NbSe₂/monolayer MoSe₂ contact by ML-r2SCAN+rVV10 with HSE06 band edges (remark: this method failed a lab check) → Schottky barrier height for electrons 1.63 eV
Ag(110)/monolayer WS₂ contact by ML-r2SCAN+rVV10 with HSE06 band edges (remark: this method failed a lab check) → Schottky barrier height for electrons 0.39 eV
V(100)/monolayer BiOI contact by ML-r2SCAN+rVV10 with HSE06 band edges (remark: this method failed a lab check) → Schottky barrier height for electrons -0.66 eV
Bi(01-12)/monolayer ZrS₃ contact by ML-r2SCAN+rVV10 with HSE06 band edges (remark: this method failed a lab check) → Schottky barrier height for electrons 0.11 eV
Ru(10-11)/monolayer SnSe₂ contact by ML-r2SCAN+rVV10 with HSE06 band edges (remark: this method failed a lab check) → Schottky barrier height for electrons 0.37 eV
WSi₂(110)/monolayer α-In₂Se₃ (tetrahedral In down) contact by ML-r2SCAN+rVV10 with HSE06 band edges (remark: this method failed a lab check) → Schottky barrier height for electrons 0.15 eV
Td-MoTe₂/monolayer ZrSe₃ contact by ML-r2SCAN+rVV10 with HSE06 band edges (remark: this method failed a lab check) → Schottky barrier height for electrons 0.40 eV
Cu₃Au(111)/monolayer ZrNCl contact by ML-r2SCAN+rVV10 with HSE06 band edges (remark: this method failed a lab check) → Schottky barrier height for electrons 0.23 eV
Mo(110)/monolayer MoTe₂ contact by ML-r2SCAN+rVV10 with HSE06 band edges (remark: this method failed a lab check) → Schottky barrier height for electrons 0.65 eV
Au(111)/monolayer SnO contact by ML-r2SCAN+rVV10 with HSE06 band edges (remark: this method failed a lab check) → Schottky barrier height for electrons 1.49 eV
monolayer PbI2 on Nb2CS2 by ML-r2SCAN+rVV10 with HSE06 band edges (remark: this method failed a lab check) → Schottky barrier height for electrons 1.57 eV
Sn(100)/monolayer MoTe₂ contact by ML-r2SCAN+rVV10 with HSE06 band edges (remark: this method failed a lab check) → Schottky barrier height for electrons 0.56 eV
Pb(100)/monolayer InSe contact by ML-r2SCAN+rVV10 with HSE06 band edges (remark: this method failed a lab check) → Schottky barrier height for electrons 0.14 eV
RhTe₂/monolayer BiOBr contact by ML-r2SCAN+rVV10 with HSE06 band edges (remark: this method failed a lab check) → Schottky barrier height for electrons 0.23 eV
Pb(110)/monolayer Bi₂Te₃ contact by ML-r2SCAN+rVV10 with HSE06 band edges (remark: this method failed a lab check) → Schottky barrier height for electrons -0.77 eV
Ta(111)/monolayer WSi₂N₄ contact by ML-r2SCAN+rVV10 with HSE06 band edges (remark: this method failed a lab check) → Schottky barrier height for electrons 0.15 eV